ML-r2SCAN+U predicts that CaPd3Ti4O12 (space group I23) (at 300 K) has a lattice contribution to thermal conductivity in the isotopically pure limit of 3.5 W/(m K).
ML-DFT-r2SCAN predicts that BCaFe$_{9}$HfO$_{18}$ (space group Cm) has an isotope-pure κ$_{ph}$ at T = 300 K, averaged over directions (BTE, r2SCAN) of 3.4 W/(m K).
ML-DFT-r2SCAN predicts that KMo$_{2}$N$_{12}$NbSi$_{6}$ (space group P$\bar{6}$2m) (temperature: 300) has an isotope-pure κ$_{ph}$ at T = 300 K, averaged over directions (BTE, r2SCAN) of 79 W/(m K).
ML-DFT-r2SCAN gives C$_{18}$H$_{24}$N$_{2}$O$_{4}$Pd (space group P$\bar{1}$) (at a temperature of 300 K) a lattice contribution to thermal conductivity in the isotopically pure limit of 1.51 W/(m K).
ML-r2SCAN+U predicts that Ca3Mn2O6 (space group I4/mmm) (at 300 K) has a lattice contribution to thermal conductivity in the isotopically pure limit of 4.0 W/(m K).
ML-DFT-r2SCAN predicts that F$_{6}$MgSn$_{2}$ (space group P2$_{1}$/c) (at a temperature of 300 K) has a lattice contribution to thermal conductivity in the isotopically pure limit of 1.19 W/(m K).
ML-r2SCAN+rVV10 gives SnPb4Se5 (space group R-3m) an isotope-pure κ$_{ph}$ at T = 300 K, averaged over directions (BTE, r2SCAN) of 1.05 W/(m K).
ML-DFT-r2SCAN predicts that Al$_{2}$C$_{2}$Mg (space group I4/mcm) has an isotope-pure κ$_{ph}$ at T = 300 K, averaged over directions (BTE, r2SCAN) of 15.2 W/(m K).
ML-r2SCAN+rVV10 gives LaMgN$_{3}$Ti (space group P2$_{1}$/m) an isotope-pure κ$_{ph}$ at T = 300 K, averaged over directions (BTE, r2SCAN) of 6.4 W/(m K).
ML-r2SCAN+rVV10 predicts that Ba$_{2}$Li$_{2}$Se$_{5}$U (space group C2/m) (temperature: 300) has an isotope-pure κ$_{ph}$ at T = 300 K, averaged over directions (BTE, r2SCAN) of 2.31 W/(m K).
ML-DFT-r2SCAN gives BaLiO$_{3}$Pr (space group P2$_{1}$/c) (at a temperature of 300 K) a lattice contribution to thermal conductivity in the isotopically pure limit of 1.98 W/(m K).
ML-DFT-r2SCAN predicts that K12LuSc3As8 (space group I4/mmm) (at 300 K) has a lattice contribution to thermal conductivity in the isotopically pure limit of 0.68 W/(m K).